Surrogate-model predictions for possibly hypothetical materials:

When NaF (F-43m) is calculated with ML-r²SCAN (remark: without LO-TO splitting), the ω_max(Γ) is 276 1/cm.
When CrGe₂O₆ (P4₂/mnm, tetragonal) is calculated with ML-r²SCAN (remark: without LO-TO splitting), the ω_max(Γ) is 829 1/cm.
We ran ML-r²SCAN on H₄K₂Pt (P4/mmm, tetragonal) (remark: without LO-TO splitting) and found that its ω_max(Γ) is 2063 1/cm.
When La₂O₅Zr (Pnma, orthorhombic) is calculated with ML-r²SCAN (remark: without LO-TO splitting), the ω_max(Γ) is 696 1/cm.
We ran ML-r²SCAN+U on C₂₃H₂₇N₃O₃S (P1, triclinic) (remark: without LO-TO splitting) and found that its ω_max(Γ) is 3166 1/cm.
When NaGaW2O8 (P2/c) is calculated with ML-r²SCAN (remark: without LO-TO splitting), the ω_max(Γ) is 960 1/cm.
When BiKTe₂ (I4₁/amd, tetragonal) is calculated with ML-r²SCAN+rVV10 (remark: without LO-TO splitting), the ω_max(Γ) is 134 1/cm.
When Ta2Ti4CoC4N4 (Cmm2) is calculated with ML-r²SCAN (remark: without LO-TO splitting), the ω_max(Γ) is 790 1/cm.
We ran ML-r²SCAN+U on Ca₃Mn(NO₄)₂(OH)₆·3H₂O (P6₃/mmc, hexagonal) (remark: without LO-TO splitting) and found that its ω_max(Γ) is 3775 1/cm.
We ran ML-r²SCAN on CuLi₂NiO₈V₂ (P4̄m2, tetragonal) (remark: without LO-TO splitting) and found that its ω_max(Γ) is 885 1/cm.
We ran ML-r²SCAN+U+rVV10 on F₆InSbV (P3, trigonal) (remark: without LO-TO splitting) and found that its ω_max(Γ) is 470 1/cm.
When SrCa2O3 (Immm) is calculated with ML-r²SCAN (remark: without LO-TO splitting), the ω_max(Γ) is 436 1/cm.
When zinc germanate (R3̄, rhombohedral) is calculated with ML-r²SCAN (remark: without LO-TO splitting), the ω_max(Γ) is 823 1/cm.
When BaCd(BO3)2 (C2/c) is calculated with ML-r²SCAN (remark: without LO-TO splitting), the ω_max(Γ) is 1342 1/cm.
When Sc4In4Te9Se3 (Pnma) is calculated with ML-r²SCANh (remark: without LO-TO splitting), the ω_max(Γ) is 275 1/cm.
We ran ML-r²SCAN+rVV10 on P₃SnZn₄ (P4̄3m, cubic) (remark: without LO-TO splitting) and found that its ω_max(Γ) is 316 1/cm.
We ran ML-r²SCAN on BaPd2Bi2 (P4/mmm) (remark: without LO-TO splitting) and found that its ω_max(Γ) is 151 1/cm.
We ran ML-r²SCAN on AlS₇Sm₃Zn (P6₃, hexagonal) (remark: without LO-TO splitting) and found that its ω_max(Γ) is 482 1/cm.
When F₄MgRa (Fm3̄m, cubic) is calculated with ML-PBE0 (remark: without LO-TO splitting), the ω_max(Γ) is 455 1/cm.
When O₂₄Sr₇Tc₈ (Pm3̄m, cubic) is calculated with ML-r²SCAN (remark: without LO-TO splitting), the ω_max(Γ) is 768 1/cm.
We ran ML-r²SCAN on Cu₂GeS₂ (Pm, monoclinic) (remark: without LO-TO splitting) and found that its ω_max(Γ) is 355 1/cm.
When SiY₃Zn₃ (Pmma, orthorhombic) is calculated with ML-r²SCAN (remark: without LO-TO splitting), the ω_max(Γ) is 283 1/cm.
When BaCa₇Hf₈O₂₄ (Pm3̄m, cubic) is calculated with ML-r²SCANh (remark: without LO-TO splitting), the ω_max(Γ) is 833 1/cm.
We ran ML-r²SCAN on Ti3TaN (C2/m) (remark: without LO-TO splitting) and found that its ω_max(Γ) is 588 1/cm.